Estimated by a model fitted to DFT

orthorhombic LaAsTe(001)/tetragonal praseodymium oxychloride (001) interface; ML-predicted r²SCAN+rVV10; ideal work of separation (W_sep) 0.6 J m-2
tetragonal Y₂BiO₂(001)/cubic copper niobium sulfide (100) interface; ML-predicted r²SCAN+rVV10 (remark: this method failed a lab check: work of separation); ideal work of separation (W_sep) 1.98 J m-2
monoclinic Pt₆Si₅(001)/tungsten(110) [Im3̄m] interface; ML-predicted r²SCAN+rVV10; ideal work of separation (W_sep) 4.65 J m-2
hexagonal trititanium aluminide (101̄0)/rhombohedral MgB₉N(0001) interface; ML-predicted r²SCAN+rVV10 (remark: this method failed a lab check: work of separation); ideal work of separation (W_sep) 4.48 J m-2
tetragonal iron platinum (100)/tetragonal V₃S(110) interface; ML-predicted r²SCAN+rVV10; ideal work of separation (W_sep) 4.03 J m-2
cubic ZrRh₃(110)/trigonal lanthanum oxide (0001) interface; ML-predicted r²SCAN+rVV10 (remark: this method failed a lab check: work of separation); ideal work of separation (W_sep) 1.65 J m-2
orthorhombic Nb₂B₃(010)/tetragonal ruthenium dioxide (100) interface; ML-predicted r²SCAN+rVV10; ideal work of separation (W_sep) 4.72 J m-2
cubic silver(111)/trigonal calcium metaantimonate (112̄0) interface; ML-predicted r²SCAN+rVV10 (remark: this method failed a lab check: work of separation); ideal work of separation (W_sep) 1.09 J m-2